Task: estimate the ML-r2SCAN result for the (10$\bar{1}$7) facet of rhombohedral Y$_2$Li$_3$Si (space group No. 166).
Answer: work function φ 2.93 eV

Q: What does ML-r2SCAN give for the (30$\bar{3}$1) facet of hexagonal Pd$_6$As (space group No. 176)?
A: The work function φ is 4.91 eV.